Surrogate-model predictions

Formula & Method & Remark & Work of separation [J/m²] \\
\hline
marcasite-type NiSb$_{2}$(010) grown on tetragonal TaP(101) & ML-estimated r2SCAN+rVV10 & - & 1.72 \\
hexagonal NiSb(10-11) grown on tetragonal CuAu(001) & ML-estimated r2SCAN+rVV10 & - & 3.1 \\
Zn(0001) on Ta$_{2}$O$_{5}$(100) & ML-estimated r2SCAN+rVV10 & this method failed a lab check: a work of adhesion's change between two substrates & 0.45 \\
hexagonal Sr(10-10) grown on hexagonal Ru(10-10) & ML-estimated r2SCAN+rVV10 & - & 2.66 \\